| compound | space group | system | method | mode-heat-capacity-weighted average anharmonic linewidth as a percentage of frequency |
|---|---|---|---|---|
| AgAsS | Pnma, #62 | at a temperature of 300 K | ML-r²SCAN | 6.26 |
| magnesium cobalt ruthenium sulfide (Mg2Co3RuS8) | R-3m, #166 | at a temperature of 300 K | ML-r²SCAN | 0.68 |
| strontium magnesium zirconium selenide (Sr4MgZrSe8) | Fddd, #70 | at a temperature of 300 K | ML-r²SCAN+rVV10 | 3.08 |
| CdGa4As4S | F-43m, #216 | at a temperature of 300 K | ML-r²SCAN | 0.66 |
| BiSCl | Pnma, #62 | at a temperature of 300 K | ML-r²SCAN+rVV10 | 3.69 |
| Si4Bi2O11 | P21/c | at 300 K | ML-r²SCAN | 2.12 |
| rubidium gadolinium silver sulfide (RbGd2AgS4) | Cmcm, #63 | at a temperature of 300 K | ML-r²SCAN+rVV10 | 2.40 |
| CsCa3SiAs | P4/nmm, #129 | at a temperature of 300 K | ML-r²SCAN | 2.09 |